{"compound": "MgZnSeS(02-21)", "space_group": "R3m, No. 160", "method": "ML-r²SCAN+rVV10", "surface energy [J/m²]": 0.80}
{"compound": "La4Hf3O12(11-26)", "space_group": "R-3, No. 148", "method": "ML-r2SCAN", "surface energy [J/m²]": 1.27}
{"compound": "Ag7Ni5Al4", "space_group": "P-43m", "system": "(110) surface", "method": "ML-r2SCAN", "surface energy [J/m²]": 1.32}
{"compound": "SrAg3Zn2(11-20)", "space_group": "P6/mmm, No. 191", "method": "ML-r²SCAN+rVV10", "surface energy [J/m²]": 1.09}
{"compound": "Zr3RuS6(0001)", "space_group": "R-3, No. 148", "method": "ML-r2SCAN", "surface energy [J/m²]": 0.48}
{"compound": "ScRhBi", "space_group": "F-43m", "system": "(110) surface", "method": "ML-r2SCAN", "surface energy [J/m²]": 1.09}
{"compound": "CdSn2As2(11-26)", "space_group": "R-3m, No. 166", "method": "ML-r²SCAN+rVV10", "surface energy [J/m²]": 0.60}
{"compound": "NbZn13(31-2)", "space_group": "C2/m, No. 12", "method": "ML-r2SCAN", "surface energy [J/m²]": 1.13}